Surrogate-model predictions

formula	method	remark	work of separation [J/m²]
Fm-3m Co2MnAl(100) on I4/mmm Sr2TiO4(001)	ML-r²SCAN+rVV10	this method failed a lab check: work of separation	1.72
orthorhombic PdSi(101) on orthorhombic Ca2SnO4(010)	ML-r²SCAN+rVV10	this method failed a lab check: work of separation	1.54
Sn-terminated 211 MAX-type Zr2SnC(0001)–Mo(110) interface	ML-r²SCAN+rVV10	this method has passed no lab check, and failed one on pairs that react	3.62
tetragonal ZrAl3(001) on tetragonal Ti2N(110)	ML-r²SCAN+rVV10	-	3.36
hexagonal TaS2(0001) on cubic Fe3Si(100)	ML-r²SCAN+rVV10	-	2.6
cubic FeNi3(110) on cubic ScNi2(100)	ML-r²SCAN+rVV10	-	4.35
cubic LaRu2(100) on cubic ThRh3(110)	ML-r²SCAN+rVV10	-	3.86
cubic K(100) on cubic Ir(111)	ML-r²SCAN+rVV10	-	1.72
cubic CoS2(100) on orthorhombic PdSi(011)	ML-r²SCAN+rVV10	-	1.23
Pnma NdGaO3(100) on R3c BiAlO3(11-20)	ML-r²SCAN+rVV10	-	3.15
TiO2(001) (anatase type)–Os(0001) interface	ML-r²SCAN+rVV10	this method failed a lab check: a work of adhesion's change between two substrates	1.55
tetragonal Nb5Te4(110) on tetragonal Hf3Te2(001)	ML-r²SCAN+rVV10	-	0.4
ζ-Fe2N-type Mo2C(110)–K(110) interface	ML-r²SCAN+rVV10	this method has passed no lab check, and failed one on pairs that react	1.06
tetragonal CuAl2(101) on rhombohedral ZnPdF6(0001)	ML-r²SCAN+rVV10	this method failed a lab check: work of separation	5.18
hexagonal ThNi2(10-11) on cubic Mo3Ga(100)	ML-r²SCAN+rVV10	-	3.81
trigonal BaSb2O6(10-12) on monoclinic CaAl4O7(110)	ML-r²SCAN+rVV10	-	1.99
cubic Pd13Te3(100) on orthorhombic BaPd(010)	ML-r²SCAN+rVV10	-	2.09
orthorhombic Zr2Se(010) on cubic V(111)	ML-r²SCAN+rVV10	-	3.54
cubic HfN(100) on cubic MgAg(110)	ML-r²SCAN+rVV10	-	1.77
tetragonal GdVO4(100) on rhombohedral Sb2Te2Se(0001)	ML-r²SCAN+rVV10	-	0.28
Pm-3m AuZn(100) on I-42d AgGaSe2(101)	ML-r²SCAN+rVV10	this method failed a lab check: work of separation	1.34
P4/mmm TiAl(101) on I-42d AgGaTe2(101)	ML-r²SCAN+rVV10	this method failed a lab check: work of separation	1.56
cubic Pd(100) on orthorhombic SrSnO3(010)	ML-r²SCAN+rVV10	this method failed a lab check: work of separation	1.83
I-42d ZnSiAs2(110) on Pnma GdScO3(100)	ML-r²SCAN+rVV10	-	1.51